Estimates for ideal, clean interfaces

Within ML-estimated r2SCAN+rVV10, a film of trigonal IrGe4(10-10) on trigonal AgScSe2(10-12) (remark: this method failed a lab check: work of separation) is found to have an interface separation energy of 1 J/m2. P4/mmm Sr2Nb5O9(001) on P63mc KSnAs(10-10) was studied in ML-estimated r2SCAN+rVV10 (remark: this method failed a lab check: work of separation), where its interface separation energy equals 0.7 J/m2. Mg(0001) on Ru-ended RuSi(111) (caesium chloride structure) was studied in ML-estimated r2SCAN+rVV10 (remark: this method has passed no lab check, and failed one on pairs that react), where its work of interfacial separation per unit area equals 2.7 J/m2. Within ML-estimated r2SCAN+rVV10, a film of hexagonal Re(0001) on orthorhombic ScAlN2(110) [wurtzite (10-10)] (remark: this method failed a lab check: work of separation) is found to have an interface separation energy of 2.6 J/m2. Within ML-estimated r2SCAN+rVV10, a film of tetragonal NbP(101) on hexagonal Pt2Ge(11-21) is found to have an interface separation energy of 3 J/m2. Within ML-estimated r2SCAN+rVV10, a film of hexagonal Dy(0001) on perovskite GdGaO3(001) (remark: this method failed a lab check: work of separation) is found to have an interface separation energy of 2.3 J/m2. Within ML-estimated r2SCAN+rVV10, a film of bcc W(100) on cubic CsCl(100) (remark: this method failed a lab check: work of separation) is found to have an interface separation energy of 0.8 J/m2. Within ML-estimated r2SCAN+rVV10, a film of cubic ZrB12(111) on cubic Rb2S(111) (remark: this method failed a lab check: work of separation) is found to have an interface separation energy of 0.6 J/m2. Within ML-estimated r2SCAN+rVV10, a film of cubic HfPdSn(100) on TiO2(100) [P42/mnm] is found to have an interface separation energy of 1.5 J/m2. Within ML-estimated r2SCAN+rVV10, a film of CsCl-type NdZn(111) on rhombohedral KLaO2(10-14) (remark: this method failed a lab check: work of separation) is found to have an interface separation energy of 1 J/m2. Within ML-estimated r2SCAN+rVV10, a film of cubic GaAs(110) on tetragonal Cu2S(101) is found to have an interface separation energy of 0.7 J/m2. a film of tetragonal ZnSiAs2(100) on tetragonal Ga2AsP(001) [zincblende (100)] was studied in ML-estimated r2SCAN+rVV10, where its interface separation energy equals 0.8 J/m2.